Surrogate-model predictions

crystal & functional & interfacial work of separation [J/m²] \\
\hline
I41md NbP(001) on Cmcm ScSi(010) & ML-r2SCAN+rVV10 & 2.99 \\